{"formula": "Na₂CrF₄", "sg": "P2₁/c, no. 14", "xc": "ML-HSE06 hybrid DFT", "estimated energy gap [eV]": 3.88}
{"formula": "Rb₄Ge(As₂S₆)₂", "sg": "C2/c, no. 15", "xc": "ML-HSE06 hybrid DFT", "estimated energy gap [eV]": 2.86}
{"formula": "BaNa2MgSiTe", "sg": "P-1", "xc": "ML-HSE06 hybrid DFT", "estimated energy gap [eV]": 0.67}
{"formula": "K₂P₄S₇", "sg": "C2/c, no. 15", "xc": "ML-HSE06 with spin-orbit coupling", "estimated energy gap [eV]": 3.01}
{"formula": "InW₃O₉", "sg": "P6mm, no. 183", "xc": "ML-HSE06 hybrid DFT", "estimated energy gap [eV]": 0.00}
{"formula": "cuprorivaite (Egyptian blue)", "xc": "ML-HSE06 hybrid DFT", "estimated energy gap [eV]": 4.67}
{"formula": "SrYFeRuO₆", "sg": "P2₁, no. 4", "xc": "ML-HSE06 hybrid DFT", "estimated energy gap [eV]": 1.49}
{"formula": "NaZnSnSb", "sg": "P2₁, no. 4", "xc": "ML-HSE06 hybrid DFT", "estimated energy gap [eV]": 0.48}
{"formula": "AgZn₂GaTe₄", "sg": "I4̄2m, no. 121", "xc": "ML-HSE06+D3", "estimated energy gap [eV]": 1.72}
{"formula": "Pb₄Zn₇Sn₆Sb₁₀", "sg": "P4̄, no. 81", "xc": "ML-HSE06 hybrid DFT", "estimated energy gap [eV]": 0.11}
{"formula": "TlGaBr3", "sg": "P21/c", "xc": "ML-HSE06 hybrid DFT", "estimated energy gap [eV]": 3.97}
{"formula": "Ti(SeO₃)₂", "sg": "P2₁/c, no. 14", "xc": "ML-GW (G₀W₀@r2SCAN)", "estimated energy gap [eV]": 4.61}
{"formula": "MgAl₂GeO₆", "sg": "R3, no. 146", "xc": "ML-HSE06 hybrid DFT", "estimated energy gap [eV]": 6.44}
{"formula": "RaMgTiTe₄", "sg": "I4̄, no. 82", "xc": "ML-DD-r2SCANH with spin-orbit coupling", "estimated energy gap [eV]": 1.92}
{"formula": "CdIn₆As₄Se₄", "sg": "P1, no. 1", "xc": "ML-DD-RSH-CAM with spin-orbit coupling", "estimated energy gap [eV]": 1.00}
{"formula": "BiGeSe2I", "sg": "C2/m", "xc": "ML-HSE06 hybrid DFT", "estimated energy gap [eV]": 1.21}